Estimated by a model fitted to DFT

[surrogate r2SCAN+rVV10] Pb(001) on SrVO3(110) (cubic perovskite structure) (remark: this method has passed no lab check, and failed one on pairs that react): ideal work of separation = 0.5 J m-2